Task: estimate the ML-r2SCAN result for orthorhombic CoEuSi2 (space group #63).
Answer: Debye-averaged speed of sound 3.30 km/s

Task: estimate the ML-r2SCAN+rVV10 result for rhombohedral AuBa2Si (space group #160).
Answer: Debye-averaged speed of sound 1.32 km/s

Task: estimate the ML-r2SCAN result for monoclinic Mn8MoTa3V12 (space group #12).
Answer: Debye-averaged speed of sound 3.55 km/s

Q: What does ML-r2SCAN give for orthorhombic SeY3 (space group #63)?
A: The Debye-averaged speed of sound is 2.93 km/s.

Task: estimate the ML-r2SCAN result for rhombohedral Ca3Ni8Ti (space group #160).
Answer: Debye-averaged speed of sound 3.13 km/s

Q: What does ML-r2SCAN give for orthorhombic CoGaIrMo3Si6Ti4 (space group #42)?
A: The Debye-averaged speed of sound is 4.45 km/s.

Task: estimate the ML-r2SCAN result for tetragonal CuGa2SrZn (space group #119).
Answer: Debye-averaged speed of sound 2.46 km/s

Task: estimate the ML-r2SCAN result for hexagonal ReSbTa (space group #189).
Answer: Debye-averaged speed of sound 2.24 km/s

Task: estimate the ML-r2SCAN result for Y4TbIn5 (space group P4/mmm).
Answer: Debye-averaged speed of sound 2.09 km/s

Q: What does ML-r2SCAN+rVV10 give for Eu(BrO3)3 (space group Pna21)?
A: The Debye-averaged speed of sound is 2.08 km/s.

Task: estimate the ML-r2SCAN result for tetragonal BaFPZn (space group #129).
Answer: Debye-averaged speed of sound 2.82 km/s

Task: estimate the ML-r2SCAN+U result for monoclinic BiNi5V (space group #15).
Answer: Debye-averaged speed of sound 2.54 km/s

Task: estimate the ML-r2SCAN result for hexagonal Hf5P3 (space group #193).
Answer: Debye-averaged speed of sound 2.71 km/s

Task: estimate the ML-r2SCAN result for triclinic NiP2Si3 (space group #1).
Answer: Debye-averaged speed of sound 5.52 km/s

Q: What does ML-r2SCAN give for hexagonal Sb9Sc5Sn7 (space group #174)?
A: The Debye-averaged speed of sound is 2.37 km/s.

Task: estimate the ML-r2SCAN result for rhombohedral Ni2RhSn4 (space group #166).
Answer: Debye-averaged speed of sound 2.75 km/s

Task: estimate the ML-r2SCAN result for Bi2TbTcO6 (space group Fm-3m).
Answer: Debye-averaged speed of sound 2.65 km/s

Q: What does ML-r2SCAN give for BiScTeO6 (space group P-31c)?
A: The Debye-averaged speed of sound is 3.51 km/s.

Q: What does ML-r2SCAN give for orthorhombic ordered Ba1.5Ca1.5Hf2Ir4N5 (space group #65)?
A: The Debye-averaged speed of sound is 2.90 km/s.

Task: estimate the ML-r2SCAN result for Sc6NbAl3 (space group P4/mmm).
Answer: Debye-averaged speed of sound 4.00 km/s

Task: estimate the ML-r2SCAN+U result for monoclinic NiO5Sb (space group #15).
Answer: Debye-averaged speed of sound 3.39 km/s

Task: estimate the ML-r2SCAN result for Ta3NiRu2 (space group Cmmm).
Answer: Debye-averaged speed of sound 2.63 km/s

Q: What does ML-r2SCAN give for hexagonal CaPt3Si2 (space group #191)?
A: The Debye-averaged speed of sound is 2.43 km/s.

Q: What does ML-r2SCAN give for monoclinic Au2Ca8Sc (space group #12)?
A: The Debye-averaged speed of sound is 2.00 km/s.

Q: What does ML-r2SCAN give for rhombohedral HfMn8Sc3 (space group #160)?
A: The Debye-averaged speed of sound is 3.58 km/s.

Task: estimate the ML-r2SCAN result for cubic Al2NZr3 (space group #213).
Answer: Debye-averaged speed of sound 4.52 km/s

Task: estimate the ML-r2SCAN result for tetragonal MnO4Sr2 (space group #138).
Answer: Debye-averaged speed of sound 4.26 km/s

Q: What does ML-r2SCAN give for AgCrSnS4 (space group Imma)?
A: The Debye-averaged speed of sound is 2.87 km/s.

Task: estimate the ML-r2SCAN result for tetragonal Ag2Au11Ca2Cr3Hf3Ru3 (space group #99).
Answer: Debye-averaged speed of sound 2.15 km/s

Q: What does ML-r2SCAN give for tetragonal AgPt2V (space group #123)?
A: The Debye-averaged speed of sound is 2.47 km/s.

Task: estimate the ML-r2SCAN result for tetragonal Mn2Pd (space group #119).
Answer: Debye-averaged speed of sound 2.92 km/s

Q: What does ML-r2SCAN give for orthorhombic Mg5NiP2Pt10Rh3 (space group #51)?
A: The Debye-averaged speed of sound is 2.67 km/s.